# Values estimated by a neural network for materials that may not exist (not simulated directly)

Crystal	Space group	Functional	Δn(λ → ∞)
C<sub>22</sub>H<sub>26</sub>N<sub>4</sub>O<sub>2</sub>Se<sub>2</sub>	P-1, No. 2	ML-r²SCAN+rVV10 shifted to the HSE06 gap	0.44
Cs<sub>2</sub>SiO<sub>2</sub>F<sub>2</sub>	Pnma, No. 62	ML-r²SCAN shifted to the HSE06 gap	0.0194
LaDyO<sub>2</sub>Cl<sub>2</sub>	C2, No. 5	ML-r²SCAN+rVV10 shifted to the HSE06 gap	0.042
Ba<sub>3</sub>Sm<sub>2</sub>ScGa<sub>6</sub>O<sub>15</sub>	P-4m2, No. 115	ML-r²SCAN+U shifted to the HSE06 gap	0.028